Estimated by a model fitted to DFT

When LaCuOSe(101) deposited on ZnO(10$\bar{1}$0) is calculated with ML-estimated r2SCAN+rVV10, the work of separation is 1.05 J/m². We ran ML-estimated r2SCAN+rVV10 on I-42d CuGaSe2(101) on P63mc CuI(11-20) and found that its work of separation is 0.35 J/m². When a Pb(001) coating on B-type pentoxide-structured Nb$_2$O$_5$(110) is calculated with ML-estimated r2SCAN+rVV10 (remark: this method failed a lab check: a work of adhesion's change between two substrates), the work of separation is 0.54 J/m². We ran ML-estimated r2SCAN+rVV10 on YP(100) deposited on Ta$_3$Al$_2$C(110) and found that its work of separation is 2.12 J/m². We ran ML-estimated r2SCAN+rVV10 on InTe(100) deposited on AlB$_2$(10$\bar{1}$2) and found that its work of separation is 0.93 J/m². When MnPt(101) deposited on YSi(010) is calculated with ML-estimated r2SCAN+rVV10, the work of separation is 2.43 J/m². We ran ML-estimated r2SCAN+rVV10 on ZrH$_2$(101) deposited on hexagonal NbN(10$\bar{1}$2) and found that its work of separation is 3.5 J/m². When Pd$_2$B(010) deposited on Nb(110) is calculated with ML-estimated r2SCAN+rVV10, the work of separation is 3.92 J/m². When BaMoO$_4$(001) deposited on InVO$_4$(011) is calculated with ML-estimated r2SCAN+rVV10, the work of separation is 0.95 J/m². We ran ML-estimated r2SCAN+rVV10 on Pm-3m VIr3(100) on I4/mmm In(101) and found that its work of separation is 3.59 J/m². We ran ML-estimated r2SCAN+rVV10 on NbSe$_2$(0001) deposited on Sr$_3$P$_2$O$_8$(0001) (remark: this method failed a lab check: work of separation) and found that its work of separation is 0.37 J/m². We ran ML-estimated r2SCAN+rVV10 on Zr(0001) deposited on YMg(100) and found that its work of separation is 2.49 J/m². When Pnma Ni3B(001) on Pnma ZrPtGe(001) is calculated with ML-estimated r2SCAN+rVV10, the work of separation is 3.9 J/m². We ran ML-estimated r2SCAN+rVV10 on ZrB$_2$(10$\bar{1}$1) deposited on LuNiSb(110) (remark: this method failed a lab check: work of separation) and found that its work of separation is 2.51 J/m². We ran ML-estimated r2SCAN+rVV10 on F-43m ZnSe(100) on P-3m1 SrMg2Sb2(0001) and found that its work of separation is 0.83 J/m². When Sb$_2$Te(0001) deposited on TlBiS$_2$(01$\bar{1}$2) is calculated with ML-estimated r2SCAN+rVV10 (remark: this method failed a lab check: work of separation), the work of separation is 0.41 J/m². We ran ML-estimated r2SCAN+rVV10 on Pt(110) deposited on Si(100) (remark: this method failed a lab check: work of separation) and found that its work of separation is 4.69 J/m². When Fm-3m Cu(110) on P42/mnm MnO2(110) is calculated with ML-estimated r2SCAN+rVV10 (remark: this method failed a lab check: work of separation), the work of separation is 1.99 J/m². When Pm-3m HoHg(111) on P63/mmc Ti2AlN(0001) is calculated with ML-estimated r2SCAN+rVV10, the work of separation is 3.16 J/m². When LuMg(100) deposited on CdF$_2$(110) is calculated with ML-estimated r2SCAN+rVV10 (remark: this method failed a lab check: work of separation), the work of separation is 3.88 J/m². We ran ML-estimated r2SCAN+rVV10 on P-4m2 InGaP2(100) [zincblende (110)] on R3m InSe(0001) and found that its work of separation is 0.21 J/m². We ran ML-estimated r2SCAN+rVV10 on YNi$_2$(100) deposited on VP(10$\bar{1}$0) and found that its work of separation is 3.25 J/m². We ran ML-estimated r2SCAN+rVV10 on BaCl$_2$(100) deposited on RuSi(100) and found that its work of separation is 0.88 J/m². We ran ML-estimated r2SCAN+rVV10 on I4/mcm TiSb2(112) on Pnna SnWO4(010) (remark: this method failed a lab check: work of separation) and found that its work of separation is 0.59 J/m².